{"formula": "La3Li2N6", "sg": "Pmma, no. 51", "xc": "ML-r2SCAN", "ρ0λ along the best axis [×10⁻¹⁶ Ω m²]": 17}
{"formula": "InRh2Tb", "sg": "P63/mmc, no. 194", "xc": "ML-r2SCAN", "ρ0λ along the best axis [×10⁻¹⁶ Ω m²]": 15}
{"formula": "BaZn2SnSi", "sg": "I4mm", "xc": "ML-r2SCAN", "ρ0λ along the best axis [×10⁻¹⁶ Ω m²]": 29}
{"formula": "In3La2Sn4", "sg": "Cmce, no. 64", "xc": "ML-r2SCAN", "ρ0λ along the best axis [×10⁻¹⁶ Ω m²]": 20}
{"formula": "Fe2PdSn2", "sg": "I41/amd, no. 141", "xc": "ML-r2SCAN", "ρ0λ along the best axis [×10⁻¹⁶ Ω m²]": 17}
{"formula": "Al2Ba6Pt3Sn5", "sg": "I4/mmm, no. 139", "xc": "ML-r2SCAN", "ρ0λ along the best axis [×10⁻¹⁶ Ω m²]": 22}
{"formula": "Pt4RhY", "sg": "Pmma, no. 51", "xc": "ML-r2SCAN", "ρ0λ along the best axis [×10⁻¹⁶ Ω m²]": 9}
{"formula": "Ag3La2Se6Sn", "sg": "C2/m, no. 12", "xc": "ML-r2SCAN+rVV10", "ρ0λ along the best axis [×10⁻¹⁶ Ω m²]": 40}
{"formula": "AlGaInZn2", "sg": "Imm2, no. 44", "xc": "ML-r2SCAN", "ρ0λ along the best axis [×10⁻¹⁶ Ω m²]": 9}
{"formula": "GaP2S3Y6", "sg": "C2/m, no. 12", "xc": "ML-r2SCAN", "ρ0λ along the best axis [×10⁻¹⁶ Ω m²]": 26}
{"formula": "Ge2Ho5O12", "sg": "C2/m, no. 12", "xc": "ML-r2SCAN", "ρ0λ along the best axis [×10⁻¹⁶ Ω m²]": 56}
{"formula": "LiSc3Te6", "sg": "R-3, no. 148", "xc": "ML-r2SCAN", "ρ0λ along the best axis [×10⁻¹⁶ Ω m²]": 34}